Machine-learning estimates, not calculations

Crystal  Space group  System  Method  Remark  Result
zinc-blende GaP  -  Mo on Ga's site next to Te on P's site  ML-estimated HSE06  shallow levels aren't counted  transition level above valence band (+1/0) 1.25 eV
wurtzite GaN  P63mc  nearest-neighbour configuration of one Ni atom in an interstitial position and the Sc_Ga substitutional defect  ML-estimated HSE06  shallow levels aren't counted  ε(+2/+1) − E_V 0.84 eV
low quartz (SiO2)  -  As substituting for Si next to interstitial N  estimated HSE06  shallow levels aren't counted  E(+3/+2) − E_VBM 0 eV
4H-SiC  P63mc  nearest-neighbor pair of P on the C site and Fe in place of one Si atom  ML-predicted HSE06  shallow levels aren't counted  +1/0 thermodynamic level below the CBM 2.3 eV
alpha-Ge  -  Au on Ge's site next to B on Ge's site  ML-HSE06  shallow levels aren't counted  -1/-2 level relative to the VBM 0.49 eV
ZrO2  -  mobile interstitial Cu in the 0 charge state, monoclinic  ML-predicted r2SCAN  -  long-range migration barrier 1.82 eV
wurtzite AlN  P63mc  Ge on Al's site next to P on Al's site  ML-predicted HSE06  -  energy gain upon Ge_Al(+1) + P_Al(0) → Ge_Al–P_Al(+1) 0.38 eV
WSe2  P63/mmc  Nb migration by the interstitial mechanism, bulk 2H, charge +1  ML-estimated HSE06  -  energy barrier for diffusion (excluding formation) 1.65 eV
TiSi2  Fddd  P migration by the vacancy mechanism, C54, on Ti's site, paired with a vacancy of Ti  ML-predicted r2SCAN  -  kinetic barrier to long-range diffusion 3.31 eV
Hf0.5Zr0.5O2 in hafnia's polar orthorhombic form, with Hf and Zr in alternate (001) planes  -  interstitially diffusing Mg [0]  ML-estimated r2SCAN  -  migration barrier 1.62 eV
wurtzite ZnO  P63mc  Fe on Zn's site next to interstitial N  ML-predicted HSE06  -  complex binding energy, Fe_Zn(0) + N_i(0) → Fe_Zn–N_i(0) 1.14 eV
rhombohedral perovskite LaAlO3  -  complex of W at a site normally held by La and Be at an interstitial site at nearest-neighbour separation  estimated HSE06  -  energy released by the reaction W_La(+1) + Be_i(+2) → W_La–Be_i(+3) 0.46 eV